Within ML-r²SCAN+rVV10, NbP2NCl12 in I-43m is found to have an electron effective mass of 3.6 m₀. C16H22ORu in P-1 was studied in ML-r²SCAN+rVV10, where its electron effective mass equals 8.2 m₀. Within ML-r²SCAN+U, NiScO(BO3) in Pmc21 is found to have an electron effective mass of 6.7 m₀. NaMnVF7 in Cc was studied in ML-r²SCAN+U, where its electron effective mass equals 20.1 m₀. Si3P4 in I-42m was studied in ML-DFT-r2SCAN, where its electron effective mass equals 0.35 m₀. CsN3S4 in Pca2_1 was studied in ML-DFT-r2SCAN, where its electron effective mass equals 5.0 m₀. Within ML-DFT-r2SCAN, RbNaGeF6 in Pbcn is found to have an electron effective mass of 0.65 m₀. Within ML-DFT-r2SCAN, K3La2Y2Re3O18 in R-3c is found to have an electron effective mass of 2.8 m₀. CsMnPuCl6 in P312 was studied in ML-r²SCAN+U+rVV10, where its electron effective mass equals 32 m₀. Within ML-DFT-r2SCAN, Rb2ZnGe2O6 in C222_1 is found to have an electron effective mass of 0.41 m₀. Within ML-r²SCAN+rVV10, TlP4O6Br in P6/mmm is found to have an electron effective mass of 0.85 m₀. RbMgNiAtO6 in P312 was studied in ML-r²SCAN+U, where its electron effective mass equals 0.85 m₀. Within ML-DFT-r2SCAN, ordered Cs0.5K0.5P4N7 in P2/m is found to have an electron effective mass of 1.09 m₀. Ag2Mg(SeS3)2 in C2/m was studied in ML-DFT-r2SCAN, where its electron effective mass equals 0.45 m₀. Cs2PaPu2Te6 in C2/m was studied in ML-r²SCAN+rVV10, where its electron effective mass equals 12.0 m₀. Fr2CsAlF6 in Cmc2_1 was studied in ML-DFT-r2SCAN, where its electron effective mass equals 0.42 m₀. Within ML-DFT-r2SCAN, Ag2Y2ZrS6 in C2/m is found to have an electron effective mass of 0.87 m₀. SrYAgS3 in Cmcm was studied in ML-r²SCAN+rVV10, where its electron effective mass equals 0.80 m₀. Within ML-r²SCAN+U, NiHfTaO6 in P4_2nm is found to have an electron effective mass of 4.5 m₀. Within ML-DFT-r2SCAN, BaScInS4 in P2_1/m is found to have an electron effective mass of 0.97 m₀. BaCa2Si3O9 in Cmcm was studied in ML-DFT-r2SCAN, where its electron effective mass equals 0.49 m₀. Within ML-DFT-r2SCAN, Bi6LaNb3O18 in P1 is found to have an electron effective mass of 1.23 m₀. NaTl2RhCl6 in P-3m1 was studied in ML-r²SCAN+rVV10, where its electron effective mass equals 1.15 m₀. CsRa2Ta3O10 in P4/mmm was studied in ML-DFT-r2SCAN, where its electron effective mass equals 0.45 m₀. FeZrO3 in Pnma was studied in ML-r²SCAN+U, where its electron effective mass equals 1.90 m₀. MnInGaO4 in Imma was studied in ML-r²SCAN+U, where its electron effective mass equals 0.259 m₀. Within ML-DFT-r2SCAN, Rb2SrV2O6 in P2_1 is found to have an electron effective mass of 9.3 m₀. Within ML-r²SCAN+rVV10, RbInTeSe in Ima2 is found to have an electron effective mass of 0.31 m₀. NiSb2F8 in P-1 was studied in ML-r²SCAN+U+rVV10, where its electron effective mass equals 6.3 m₀. Within ML-r²SCAN+rVV10, C18H18N4CdO6 in P-1 is found to have an electron effective mass of 8.6 m₀. TlRa2PrCu2O7 in P2_1 was studied in ML-DFT-r2SCAN, where its electron effective mass equals 0.89 m₀. Ra4Sr3Mg2Br12F12 in P-1 was studied in ML-DFT-r2SCAN, where its electron effective mass equals 3.3 m₀.